Estimates from a network trained on simulations for known or invented materials (not calculations):

[ML-r2SCAN with hybrid band edges] 4H-SiC–a-Y0.5Si0.5O1.27N0.32 interface (remark: a learned potential made the glass; this method failed a lab check): conduction band discontinuity (Y0.5Si0.5O1.27N0.32 relative to 4H-SiC) = 1.3 eV